Estimates, from a fitted model

ML-estimated compression modulus [GPa]:
Ti0.26Zr0.74 91
SbH2 10.2
tetragonal YAlC0.78Ge0.22 [No. 109] 105
Pr0.95La0.05H1.92 67
Cr6SiS8 71
AlMoW 232
HfGeS4 43.8
Sm2Hf2O7 175
H2N 11.8
Ta0.2W0.8 290
Sc2VB6 215
Zn3Bi2 46.4
Ce2MgSi8 87
B6Ir 251
FeCo2Te3 44.2
Ta0.7W0.3B 325